Neural-network predictions for materials that may not exist (not calculations):

Compound  Space group  Case  Functional  Surface energy γ [J/m2]
Pb2ZrMoO6  C2  (100) surface  ML-r2SCAN+U  0.83
CoAlSi  C2/m  (001)-oriented surface  ML-r2SCAN  1.60
ZnAs  P213  (111) surface  ML-r2SCAN  0.47
La2Mo2N5  P4/mmm  (001)-oriented surface  ML-r2SCAN  1.19